Machine-learning estimates, not calculations

We ran estimated HSE06 on the Ag_Mo–Fe_Mo complex in 2H-moly disulfide [P6_3/mmc] (remark: shallow levels aren't counted) and found that its double acceptor level (−/2−) above Ev is 0.94 eV.
When the Ge_Zr–Mn_Zr complex in monoclinic zirconium(IV) oxide is calculated with surrogate HSE06, the association energy for Fermi level at the host's own trapped hole's level (energy cost of separating the pair) is 0.05 eV.
When Mg on Al's site next to Mn on Al's site in wurtzite AlN [P63mc] is calculated with estimated HSE06 (remark: shallow levels aren't counted), the acceptor level (0/−) above Ev is 1.84 eV.
We ran estimated HSE06 on P on Mg's site next to interstitial Cr in MgO [Fm-3m] and found that its association energy for EF at the CBM (energy cost of separating the pair) is 2.77 eV.
We ran ML-estimated HSE06 on the Ag_Ga–Ga_i complex in gallium monoarsenide and found that its association energy for neutral defects (energy cost of separating the pair) is 2.48 eV.
When the W_Hf–W_Hf complex in ferroelectric orthorhombic hafnium(IV) oxide is calculated with estimated HSE06, the association energy for EF at the CBM (energy cost of separating the pair) is -2.06 eV.
We ran ML-estimated HSE06 on the S_O–V_O complex in bixbyite diindium trioxide (remark: shallow levels aren't counted) and found that its transition level (4+/2+) above Ev is 0.95 eV.
We ran estimated HSE06 on Cr diffusing interstitially in gallium mononitride (neutral) and found that its migration barrier is 1.61 eV.
We ran ML-predicted HSE06 on As on Si's site next to Se on O's site in alpha-quartz SiO2 [P3221] and found that its association energy for As_Si⁻ + Se_O⁰ -> (As_Si-Se_O)⁻ (energy cost of separating the pair) is 1.16 eV.
When a complex of boron at the zinc position and tantalum at the indium position in monoclinic InGaZnO4 [P2/m] (alloy with ordered site occupancy) is calculated with ML-estimated HSE06, the association energy for B_Zn⁺ + Ta_In²⁺ -> (B_Zn-Ta_In)³⁺ (energy cost of separating the pair) is -0.3 eV.
We ran ML-predicted HSE06 on the In_Sr–Si_Sr complex in tetragonal strontium titanium trioxide and found that its association energy for In_Sr⁺ + Si_Sr²⁺ -> (In_Sr-Si_Sr)³⁺ (energy cost of separating the pair) is 0.16 eV.
When the Ca_Si–H_i complex in beta-trisilicon tetranitride is calculated with ML-estimated HSE06, the association energy for Ca_Si⁻ + H_i⁺ -> (Ca_Si-H_i)⁰ (energy cost of separating the pair) is 1.81 eV.
When S diffusing interstitially in fluorite-type calcium difluoride (neutral) is calculated with surrogate r2SCAN, the migration barrier is 0.67 eV.
We ran ML-predicted HSE06 on Mo on Ge's site next to Ta on Ge's site in rutile GeO2 [P42/mnm] (remark: shallow levels aren't counted) and found that its donor level (+/0) above Ev is 3.72 eV.
When the Mn_i–Na_i complex in elemental silicon is calculated with ML-estimated HSE06, the association energy for EF at the CBM (energy cost of separating the pair) is 0.35 eV.
When the As_Hf–Ca_Hf complex in ordered Hf0.5Zr0.5O2 [Pc] (an ordered alloy) is calculated with ML-predicted HSE06, the association energy for Fermi level at the host's own trapped hole's level (energy cost of separating the pair) is 0.73 eV.
We ran estimated HSE06 on C on Zn's site next to Cl on O's site in wurtzite ZnO [P63mc] and found that its association energy for EF at the CBM (energy cost of separating the pair) is 1 eV.
When Si migration by the interstitial mechanism in GaP [F-43m] (zinc-blende, charge 0) is calculated with ML-estimated HSE06, the migration barrier is 0.79 eV.
We ran ML-HSE06 on the C_Si–Cr_Si complex in beta-carborundum and found that its association energy for EF at midgap (energy cost of separating the pair) is 0.17 eV.
When Sn on La's site next to interstitial H in hexagonal La2O3 [P-3m1] is calculated with ML-estimated HSE06 (remark: shallow levels aren't counted), the transition level (2−/4−) above Ev is 4.94 eV.
We ran ML-HSE06 on the Mg_Zr–Y_Zr complex in zirconium(IV) silicate [I4_1/amd] and found that its association energy for Mg_Zr⁻ + Y_Zr⁻ -> (Mg_Zr-Y_Zr)²⁻ (energy cost of separating the pair) is -0.09 eV.
We ran ML-predicted HSE06 on the Ta_Be–Y_Be complex in wurtzite beryllium monoxide [P6_3mc] and found that its association energy for Ta_Be²⁺ + Y_Be⁺ -> (Ta_Be-Y_Be)³⁺ (energy cost of separating the pair) is -1.04 eV.
When the Ag_Ge–In_Ge complex in germanium is calculated with surrogate HSE06 (remark: shallow levels aren't counted), the double acceptor level (−/2−) above Ev is 0.5 eV.
We ran estimated HSE06 on the As_Al–B_Al complex in theta-aluminum(III) oxide and found that its association energy for EF at the VBM (energy cost of separating the pair) is -0.37 eV.
We ran ML-estimated HSE06 on Ta on Cu's site next to interstitial C in Cu2O [Pn-3m] and found that its association energy for Ta_Cu²⁺ + C_i⁰ -> (Ta_Cu-C_i)²⁺ (energy cost of separating the pair) is 0.67 eV.
When the Mg_Al–Ti_La complex in rhombohedral lanthanum aluminium oxide [R-3c] is calculated with ML-predicted HSE06, the association energy for Mg_Al⁺ + Ti_La⁺ -> (Mg_Al-Ti_La)²⁺ (energy cost of separating the pair) is 0.59 eV.
When Ag on Si's site next to Be on Si's site in HfSiO4 [I41/amd] is calculated with ML-HSE06 (remark: shallow levels aren't counted), the double donor level (2+/+) above Ev is 0.03 eV.
We ran surrogate r2SCAN on Ge migration by the interstitial mechanism in SnO2 [P42/mnm] (rutile, charge +2) and found that its migration barrier is 1.09 eV.
When the H_C–Sn_C complex in cubic diamond (carbon) is calculated with ML-predicted HSE06, the association energy for neutral defects (energy cost of separating the pair) is 5.34 eV.
When C on B's site next to interstitial Cu in h-BN [P63/mmc] is calculated with ML-HSE06, the association energy for neutral defects (energy cost of separating the pair) is 2.01 eV.
When the Hf_W–Zn_W complex in 2H-tungsten(IV) selenide [P6_3/mmc] is calculated with surrogate HSE06 (remark: shallow levels aren't counted), the triple acceptor level (2−/3−) above Ev is 1.22 eV.
We ran ML-predicted HSE06 on the Li_Ti–N_i complex in anatase titanium(IV) oxide [I4_1/amd] (remark: shallow levels aren't counted) and found that its triple acceptor level (2−/3−) above Ev is 2.86 eV.